Approximate values from a learned model for known or invented materials.

According to ML-r²SCAN, Sc5HfPd4 (P4/mmm) has a shear modulus of 39.7 GPa.

According to ML-HSE06 with spin–orbit coupling, an In0.125Ga0.875As0.125Sb0.875/In0.25Al0.75As0.1875Sb0.8125 heterostructure, strained to InAs0.9375Sb0.0625 (001) (remark: this method failed a lab check) has a hole barrier from the first layer into the second of 0.36 eV.

According to ML-r²SCAN, Fe4Al (I4/m) has a shear modulus of 64 GPa.

At the ML-r²SCAN level, a crystalline TaZr/a-HfO2 gate stack, interfacial oxygen 4.5 nm⁻² (remark: a learned potential made the glass) shows a unrelaxed work of separation of 3.29 J/m².

According to ML-r2SCAN+rVV10 with HSE06 band edges, N substituting for Te (N_Te) in Cu3NbTe4 (P-43m) (remark: further charges may be stable) has a transition level above valence band (+1/0) of 0.08 eV.

According to ML-r2SCAN+rVV10, a HfTe5(010)/Er2O2Se(0001) junction, fit 2 (remark: this method failed a lab check) has a work of separation of 0.31 J/m².

According to ML-r2SCAN+rVV10, Cs6Ni3As2P4 (Cmcm) (at 300 K) has an isotopically pure lattice thermal conductivity of 0.61 W/(m K).

According to ML-HSE, Sr3Ge2Te6 (P-31c) has an estimated band gap of 1.86 eV.

At the ML-r2SCAN+rVV10 level, Nb3VO6(SO4)4 (P-1) shows a hole mass of 11.5 m_e.

At the ML-r2SCAN+rVV10 level, the (0001) face of Cs2Au (P6_3/mmc) shows a work function of 2.04 eV.

At the ML-r²SCAN level, Ga2Si2Ag (P-42_1c) shows a plasma frequency of 4.79 eV.

At the ML-r2SCAN with HSE06 band edges level, Se on P's site in PAu3SeS3 (P42bc) (in the growth that favours it most) (remark: further charges may be stable) shows a formation energy with Fermi level in mid gap of 1.62 eV.

At the ML-GGA-PBEsol level, PuNiGe3 (P6_322) shows a phonon-limited resistivity at 300 K of 88 μΩ cm.

At the ML-r²SCAN level, the (001) face of MoNi2Cu (C2/m) shows a work function of 4.80 eV.

At the ML-HSE level, SiAlTaON glass (20.3 at.% Si, 14.4 at.% Al, 4.3 at.% Ta, 37.2 at.% O and 23.8 at.% N) (remark: a learned potential made the glass) shows an estimated gap with tail states of 3.78 eV.

At the ML-r2SCAN+rVV10 level, a ScPt3(111)/BeS(110) junction (remark: this method failed a lab check) shows a work of separation of 1.38 J/m².

At the ML-r²SCAN level, dilute-limit Mn incorporation in bcc W shows a heat of solution from its element of 0.63 eV.

At the ML-r2SCAN+rVV10 with HSE06 band edges level, a CuZn(110) coating on Ta2O5(100) (B-type pentoxide type) shows an electron barrier of 0.56 eV.

According to ML-r2SCAN+rVV10 with HSE06 band edges, the FeAs2(010)/Mg2SiO4(010) interface has a valence offset (film less substrate) of 2.70 eV.

According to ML-r²SCAN, the (001) face of SrLaCaSbO6 (Pc) has a surface energy of 1.21 J/m².

At the ML-r2SCAN+rVV10 level, Se-P-As glass (16 at.% P and 6 at.% As, balance Se) (remark: a learned potential made the glass) shows a formation energy of 0.04 eV/atom.

According to ML-r2SCAN+U, La3Er5O12 (P-1) has a formation energy of -3.92 eV per atom.

At the ML-r2SCAN+rVV10 with HSE06 band edges level, P4/nmm LaSF(101) on P63/mmc MoSe2(0001) shows a valence offset (film less substrate) of -1.07 eV.

According to ML-r2SCAN+rVV10 with HSE06 band edges, the As2O5(110)/WSe2(0001) interface has a valence offset (film less substrate) of -3.07 eV.

At the ML-r2SCAN+rVV10 level, amorphous Si84B14Zr2 oxide (remark: a learned potential made the glass) shows a formation energy of -2.94 eV/atom.

According to ML-r2SCAN+rVV10, TiSiZrON glass (21.5 at.% Ti, 9.2 at.% Si, 7.7 at.% Zr, 30.8 at.% O and 30.8 at.% N) (remark: a learned potential made the glass) has a Young's modulus of 153 GPa.

According to ML-r2SCAN+rVV10, Ba3SrCa2H12 (Fm-3m) has a shear modulus of 22.8 GPa.

At the ML-r²SCAN level, the (0001) face of CuMnAsO6 (P-31c) (from the bulk band edges) shows an ionization energy of 7.66 eV.

According to ML-HSE, the (010) face of MgSe2O5 (Pbcn) (from the bulk band edges) has an ionization energy of 7.45 eV.

According to ML-r2SCAN+rVV10, Ni2SnS4 (R-3m) has a bulk modulus of 55 GPa.

According to an ML model of a dielectric-dependent hybrid with spin–orbit coupling, BaZr0.5Ti0.5O3/Ba0.5Sr0.5TiO3 on Ba0.5Ca0.5Hf0.5Ti0.5O3(001) (remark: this method failed a lab check) has an electron barrier from the first layer into the second of -0.48 eV.

According to ML-r2SCAN+rVV10 with HSE06 band edges, F on Te's site in InTe (R3m) (in the growth that favours it most) (remark: further charges may be stable) has a formation energy with Fermi level in mid gap of 1.33 eV.